Surrogate-model predictions

With ML-predicted r2SCAN+rVV10, we obtain for pyrochlore Lu2Sn2O7 (110)/wolframite InNbO4 (110) a work of separation of 1.64 J/m². Calculations on zinc-blende ZnTe (111)B/cubic PbSe (111) with ML-predicted r2SCAN+rVV10 yield a work of separation of 0.69 J/m². With ML-predicted r2SCAN+rVV10, we obtain for tetragonal Mo3B2 (100)/fcc Pb (100) a work of separation of 2.24 J/m². Calculations on tetragonal MoSi2 (101)/tetragonal TaAs (101) with ML-predicted r2SCAN+rVV10 yield a work of separation of 2.74 J/m². With ML-predicted r2SCAN+rVV10, we obtain for Cd (0001) on top of molybdenum disilicide-type MoSi2 (101) (remark: this method has passed no lab check, and failed one on pairs that react) a work of separation of 1.5 J/m². With ML-predicted r2SCAN+rVV10, we obtain for cubic HoTe (100)/orthorhombic Zn2SnO4 (001) [spinel (100)] (remark: this method failed a lab check: work of separation) a work of separation of 2 J/m². With ML-predicted r2SCAN+rVV10, we obtain for P-62m Pd2Si(10-10) on P2/c ZnWO4(111) (remark: this method failed a lab check: work of separation) a work of separation of 1.21 J/m². Calculations on orthorhombic Ti3B4 (001)/monoclinic Nb6C5 (11-1) with ML-predicted r2SCAN+rVV10 yield a work of separation of 3.76 J/m².